Estimates, from a fitted model

Columns: ML-estimated enthalpy of formation from the elements [eV/atom]; ML-estimated thermal conductivity [W/(m K)]; ML-estimated shear modulus [GPa]; ML-estimated compression modulus [GPa]; ML-estimated highest phonon frequency ω_max [meV]
CeTe$_{0.37}$O$_{1.48}$: -3.39 3.38 46.9 100 58.5
beryllium diphosphide (P2$_1$/c, #14): -0.43 31.9 64 80 81.7
ZnFeS$_2$: -0.78 4.76 28.0 70 44.7
TaRuO$_4$: -2.19 7.3 97 250 100
TeHgBr$_3$: -0.48 0.385 7.4 16 27.4
FeB$_2$S$_4$: -0.58 5.7 40.6 72 103
LuMo2: -0.03 27.1 53 160 37.2
CuC3: 0.52 22.2 52 80 229
KGdO2 (R-3m): -3.00 4.83 48.3 79 55.7
CdZn3Te4 (Pmn21): -0.56 2.82 20.2 48 23.5
Ge$_3$As$_4$: -0.07 5.1 29.9 47 35.7
TiInCo$_2$: -0.35 27.7 75 160 31.6
Ba3SiSe5: -1.82 0.80 18.5 36 54.1
Fe$_2$Co$_7$: -0.05 98 77 170 34.5
Sb5As: -0.02 9.2 23.1 41 21.0
Ba4Zr3Al4C8: -0.48 3.60 71 100 85.6